Machine-learning estimates, not calculations

1. cubic PbS(110) with a MAX-phase V2GaC(10-10) overlayer: ML-predicted r²SCAN+rVV10 (remark: this method failed a lab check: work of separation) separation work 1.14 J/m²
2. bcc Ta(100) with a tetragonal TiAl(101) overlayer: ML-predicted r²SCAN+rVV10 separation work 3.62 J/m²
3. orthorhombic BaZnOS(110) with a cubic LaPb3(111) overlayer: ML-predicted r²SCAN+rVV10 (remark: this method failed a lab check: work of separation) separation work 1.08 J/m²
4. orthorhombic Fe3C(110) with a L12 ScRh3(111) overlayer: ML-predicted r²SCAN+rVV10 separation work 4.35 J/m²
5. Fd-3m C(100) on P63mc ZnO(10-10): ML-predicted r²SCAN+rVV10 separation work 2.67 J/m²
6. orthorhombic Y3TaO7(010) with a tetragonal BaO2(001) overlayer: ML-predicted r²SCAN+rVV10 separation work 0.75 J/m²
7. MAX-phase Ti2GaN(0001) with a fcc Pd(111) overlayer: ML-predicted r²SCAN+rVV10 separation work 5.77 J/m²
8. cubic PdCu3(111) with a γ′-Cu3Al(100) overlayer: ML-predicted r²SCAN+rVV10 separation work 3.72 J/m²
9. Pm-3m LaB6(111) on P-4m2 AlInAs2(100) [zincblende (110)]: ML-predicted r²SCAN+rVV10 (remark: this method failed a lab check: work of separation) separation work 0.77 J/m²
10. I4/mmm In(110) on Ibam Ba2ZnAs2(010): ML-predicted r²SCAN+rVV10 (remark: this method failed a lab check: work of separation) separation work 0.84 J/m²
11. half-Heusler LiZnN(110) with a L21 Co2FeAl(111) overlayer: ML-predicted r²SCAN+rVV10 (remark: this method failed a lab check: work of separation) separation work 3.01 J/m²
12. hexagonal MnAs(10-10) with a fcc Cu(110) overlayer: ML-predicted r²SCAN+rVV10 separation work 2.07 J/m²
13. K(110) on BaWO4(001) (scheelite structure): ML-predicted r²SCAN+rVV10 (remark: this method failed a lab check: a work of adhesion's change between two substrates) ideal work of separation (W_sep) 0.46 J/m²
14. I4/mmm Ba2ZrO4(001) on Fm-3m SrCl2(111): ML-predicted r²SCAN+rVV10 separation work 0.3 J/m²
15. cubic ZnSe(110) with a cubic Fe3O4(110) overlayer: ML-predicted r²SCAN+rVV10 (remark: this method failed a lab check: work of separation) separation work 0.9 J/m²
16. cubic K2Se(111) with a cubic ZrMo2(111) overlayer: ML-predicted r²SCAN+rVV10 (remark: this method failed a lab check: work of separation) separation work 1.33 J/m²
17. Pnma IrSi(101) on P6/mmm YSi2(10-11): ML-predicted r²SCAN+rVV10 separation work 2.55 J/m²
18. Rh(001)/Ni2B(112) interface: ML-predicted r²SCAN+rVV10 (remark: this method has passed no lab check, and failed one on pairs that react) ideal work of separation (W_sep) 4.62 J/m²
19. R-3m B13C2(01-15) on Fdd2 Y3Ge5(001): ML-predicted r²SCAN+rVV10 separation work 2.66 J/m²
20. orthorhombic InI(001) with a tetragonal Nb3B2(110) overlayer: ML-predicted r²SCAN+rVV10 (remark: this method failed a lab check: work of separation) separation work 1.94 J/m²
21. hexagonal WS2(0001) with a C15 NdPt2(111) overlayer: ML-predicted r²SCAN+rVV10 (remark: this method failed a lab check: work of separation) separation work 1.27 J/m²
22. tetragonal Sr4P2O(110) with an orthorhombic MgGeN2(100) overlayer: ML-predicted r²SCAN+rVV10 separation work 0.91 J/m²
23. monoclinic BaBiO3(111) with a hexagonal MoTe2(0001) overlayer: ML-predicted r²SCAN+rVV10 separation work 0.33 J/m²
24. F-43m InP(111)A on P-3m1 Nd2O2S(0001): ML-predicted r²SCAN+rVV10 separation work 1.02 J/m²